# Values estimated by a neural network (not first-principles results)

We ran ML-RPBE on Sn2Co9Zr10Mg (111) (P4/nmm) and found that its adsorption energy of H by RPBE is -0.81 eV.

We ran ML-BEEF-vdW, on RPBE's structures on the (111) surface of NbPtGa2 (P4/mmm) and found that its adsorption energy of S by BEEF-vdW is -1.73 eV.

We ran ML-RPBE on the (011) surface of Fe4GeP3 (Pm) and found that its adsorption energy of H by RPBE is -0.24 eV.

When Zn2TiSc (211) (Fm-3m) is calculated with an ML model of the study of adsorption in HSE06+D4 (starting from r2SCAN's structures), the adsorption energy of H by HSE06+D4 is -1.16 eV.

When D03-ordered triiron aluminide (110) is calculated with ML-BEEF-vdW, on RPBE's structures, the adsorption energy of N by BEEF-vdW is -0.91 eV.

When the (112) surface of Fe3Si2Sn24Mo6 (P4/mmm) is calculated with an ML model of the study of adsorption in HSE06+D4 (starting from r2SCAN's structures), the adsorption energy of S by HSE06+D4 is -1.47 eV.

When Be2B24C (150) (C222) is calculated with an ML model of the study of adsorption in HSE06+D4 (starting from r2SCAN's structures), the adsorption energy of O by HSE06+D4 is -1.80 eV.

When IrCo5 (201) (Cmmm) is calculated with ML-RPBE, the adsorption energy of H by RPBE is -0.46 eV.

When the (010) surface of Y3Pt5 (Cmcm) is calculated with ML-DFT-r2SCAN, the adsorption energy of NH3 by r2SCAN is -0.97 eV.

We ran ML-RPBE on the (001) surface of Fe3H (I-4m2) and found that its adsorption energy of N by RPBE is -0.90 eV.

When HfZnN2 (11-20) (P3m1) is calculated with an ML model of the study of adsorption in HSE06+D4 (starting from r2SCAN+rVV10's structures), the adsorption energy of CO by HSE06+D4 is -1.29 eV.

We ran ML-RPBE on CrTa44B90 (111) (C2/m) and found that its adsorption energy of S by RPBE is -1.87 eV.

When Na7In8 (111) (Fm-3m) is calculated with ML-RPBE, the adsorption energy of H by RPBE is 0.07 eV.

We ran ML-DFT-r2SCAN on Au6PdFe8Y (110) (Pmn2_1) and found that its adsorption energy of O by r2SCAN is -1.06 eV.

We ran ML-RPBE on Zr4TiN (11-1) (C2/c) and found that its adsorption energy of H by RPBE is -1.03 eV.

We ran ML-RPBE on IrVO4 (100) (Cmmm) and found that its adsorption energy of H by RPBE is -0.89 eV.

We ran ML-RPBE on Cu3MoZr2 (10-10) (P6_3/mmc) and found that its adsorption energy of S by RPBE is -3.17 eV.

When ZrLa2S5 (001) (Pnma) is calculated with an ML model of the study of adsorption in HSE06+D4 (starting from r2SCAN's structures), the adsorption energy of F by HSE06+D4 is 0.13 eV.

We ran ML-DFT-r2SCAN on the (01-1) surface of Mg2TiAl18Ni (P-1) and found that its adsorption energy of H by r2SCAN is -0.27 eV.

When Ir2ZrY2 (001) (Immm) is calculated with ML-RPBE, the adsorption energy of H by RPBE is -0.57 eV.

When AuZr (111) (Pm-3m) is calculated with ML-RPBE, the adsorption energy of Cl by RPBE is -2.23 eV.

We ran ML-DFT-r2SCAN on In2CdSiN4 (110) (Pmn2_1) and found that its adsorption energy of OOH by r2SCAN is 3.41 eV.

We ran ML-RPBE on GaPt9Y2 (103) (P4/mmm) and found that its adsorption energy of H by RPBE is -0.62 eV.

When Mn3Ti2Si (10-12) (P6_3/mmc) is calculated with ML-BEEF-vdW, on RPBE's structures, the adsorption energy of S by BEEF-vdW is -3.13 eV.

We ran ML-RPBE on the (111) surface of Ir2ZnGe (Fm-3m) and found that its adsorption energy of CO by RPBE is -1.53 eV.

When SrGe5N7 (130) (Cmcm) is calculated with ML-RPBE, the adsorption energy of S by RPBE is -0.85 eV.

We ran an ML model of the study of adsorption in HSE06+D4 (starting from r2SCAN's structures) on Ga3La2Ge (111) (Pmm2) and found that its adsorption energy of N by HSE06+D4 is -0.88 eV.

When Sc2AgFe (10-14) (P6_3/mmc) is calculated with ML-RPBE, the adsorption energy of CO by RPBE is -2.16 eV.

When the (211) surface of Ba2Au2In (P4/mbm) is calculated with ML-RPBE, the adsorption energy of O by RPBE is -0.95 eV.

When SnPd2BaSb (111) (P2_1/m) is calculated with ML-RPBE, the adsorption energy of N by RPBE is 1.22 eV.

When the (10-10) surface of Li3Pd3Be2 (P-62m) is calculated with ML-RPBE, the adsorption energy of S by RPBE is -2.08 eV.

When Ca2SrGeO (112) (P4/mmm) is calculated with ML-DFT-r2SCAN, the adsorption energy of S by r2SCAN is -2.63 eV.